an ML model of the study of adsorption in HSE06+D4 (starting from r2SCAN's structures) predicts that the (11-21) surface of Sc2Zn (P63/mmc) has a Cl adsorption energy (HSE06+D4) of -3.37 eV.
ML-r²SCAN predicts that a dilute Rh solute in Al (Fm-3m) has a solution energy relative to the elemental solute of -2.19 eV.